None of the values below was calculated or measured; each is a machine-learned estimate of what the named method would yield. Some random noise has been added.

For Sb (0001) bonded to anti-CdI2-type Ta2C (01-11) with 0.62 ML of N in between (remark: not checked against measurements), the ML-estimated r2SCAN relaxed separation energy per unit area is about 0.29 J/m2.
The ML-estimated HSE06 value of the pair binding energy (positive means attraction) for neutral pair from neutral constituents for the indium–nitrogen complex (In_Ge–N_Si) in zinc-blende GeSi (ordered alloy structure) is about 2.0 eV.
Modelling a complex of a W-for-B substitution and a Se-for-N substitution in c-BN with ML-estimated HSE06, one finds that the binding energy (neutral defects, positive if bound) is about 0.0 eV.
When a Co substitutional next to a Mg substitutional in α-germanium is treated with ML-estimated HSE06, the binding energy (positive if they attract) (between neutral defects) is about 0.91 eV.
Next is a complex of a substitutional H impurity at the N site and a substitutional Sb impurity at the Ga site (HN–SbGa) in wurtzite GaN (P63mc), where ML-estimated HSE06 puts the binding energy (positive if they attract) (between neutral defects) at 3.0 eV.
